Crystal & Theory & Remark & Tensile modulus [GPa] \\
\hline
Si-La-O-N glass (cation ratio Si:La = 72:28, N/(N+O) = 0.8) & ML-r2SCAN+rVV10 & a learned potential made the glass & 147 \\
amorphous Se65Zn35 oxide & ML-r2SCAN+rVV10 & a learned potential made the glass & 42.7 \\
amorphous Si59Zn41 oxide & ML-r2SCAN+rVV10 & a learned potential made the glass & 67 \\
amorphous Si51Zr49 at 2.475 g/cm³ & ML-r2SCAN+rVV10 & a learned potential made the glass & 135 \\
melt-quenched amorphous (Al$_2$O$_3$)$_{0.835}$(ZrO$_2$)$_{0.165}$ & ML-r2SCAN+rVV10 & a learned potential made the glass & 160 \\
amorphous W30In25Zr26Si19 oxide & ML-r2SCAN+rVV10 & a learned potential made the glass & 69 \\
amorphous Al87Sr13 oxide & ML-r2SCAN+rVV10 & a learned potential made the glass & 126 \\
melt-quenched amorphous (ZrO$_2$)$_{0.69}$(PbO)$_{0.31}$ & ML-r2SCAN+rVV10 & a learned potential made the glass & 81 \\
melt-quenched amorphous (B$_2$O$_3$)$_{0.817}$(Al$_2$O$_3$)$_{0.106}$(GeO$_2$)$_{0.077}$ & ML-r2SCAN+rVV10 & a learned potential made the glass & 34.9 \\
melt-quenched amorphous Zn$_{28}$Te$_{21}$Se$_{26}$S$_{25}$ (at.%) & ML-r2SCAN+rVV10 & a learned potential made the glass & 27.0 \\
melt-quenched amorphous (HfO$_2$)$_{0.494}$(MgO)$_{0.382}$(Al$_2$O$_3$)$_{0.124}$ & ML-r2SCAN+rVV10 & a learned potential made the glass & 144 \\
melt-quenched amorphous (HfO$_2$)$_{0.56}$(SiO$_2$)$_{0.44}$ & ML-r2SCAN+rVV10 & a learned potential made the glass & 100 \\
melt-quenched amorphous Hf$_{0.42}$Zr$_{0.36}$Al$_{0.22}$O$_{1.544}$N$_{0.231}$ & ML-r2SCAN+rVV10 & a learned potential made the glass & 151 \\
melt-quenched amorphous (TiO$_2$)$_{0.604}$(Y$_2$O$_3$)$_{0.183}$(SiO$_2$)$_{0.213}$ & ML-r2SCAN+rVV10 & a learned potential made the glass & 110 \\
amorphous Ga37As13In4Se46 & ML-r2SCAN+rVV10 & a learned potential made the glass & 42.6 \\
melt-quenched amorphous Ga$_{48}$Ge$_{21}$Si$_7$Te$_{24}$ (at.%) & ML-r2SCAN+rVV10 & a learned potential made the glass & 62 \\